ML estimates for possibly hypothetical materials (not first-principles results):

ML-r²SCAN run on Ca₂ZrO₄ (calcium zirconium oxide) [Imma, No. 74] finished: hole mass = 2.46 m_e
ML-r2SCAN+rVV10 run on InPS₄ [I222, No. 23], (010)-oriented surface finished: surface energy = 0.19 J/m²
ML-HSE06 + SOC run on Cd₀.₅Zn₀.₅Se–Ga₀.₇₅In₀.₂₅As heterointerface, coherently strained to (001)-oriented GaSb (remark: this method failed a lab check) finished: electron barrier from the first layer into the second = -0.37 eV
ML-r2SCAN and r2SCAN+rVV10 run on C₁₀H₄N₂S₂ [P1̄, No. 2] finished: static permittivity = 4.54
ML-r2SCAN+rVV10 with HSE06 band edges run on BaMg₂P₂(0001) covered by MgAl₂O₄(110) finished: valence offset (film less substrate) = -3.58 eV
ML-r2SCAN+U and HSE06 run on PbCaV₂O₇ (lead calcium vanadium oxide) [P2₁/c, No. 14] finished: electronic permittivity = 4.03
ML-PBE0 run on InCoO₃ (indium cobalt oxide) [R3̄, No. 148] finished: static permittivity = 11.6
ML-r2SCAN, quasi-harmonic to first order run on Zr₃Nb₂Ga₂O (zirconium niobium gallium oxide) [P4/m, No. 83] finished: mean linear thermal expansion at 300 K by r2SCAN = 7.6 10⁻⁶/K
ML-r2SCAN, quasi-harmonic to first order run on ordered Hf₀.₄Zr₀.₄Ti₀.₂ [Cmcm, No. 63] finished: mean linear thermal expansion at 300 K by r2SCAN = 7.4 10⁻⁶/K
ML-r2SCAN+rVV10 run on Ba₂SbSe₃ [Immm, No. 71] finished: predicted band gap = 0.00 eV
ML-r2SCAN+rVV10 run on TlBa₂TmTe₄ (thallium barium thulium telluride) [Ama2, No. 40] finished: energy of formation = -1.62 eV per atom
ML-HSE run on IrAsS4 [C2/m] finished: electronic permittivity = 10.4